Machine-learning estimates, not calculations

crystal & symmetry & system & method & remark & result \\
\hline
4H-SiC & - & Ti occupying one C site paired with In on the Si sublattice at nearest-neighbour distance & ML-HSE06 & shallow levels aren't counted & ε(+1/0) − E_V 1.1 eV \\
monoclinic HfO2 & P21/c & Br_O-Fe_Hf pair & ML-estimated HSE06 & shallow levels aren't counted & ε(0/-1) − E_V 2.99 eV \\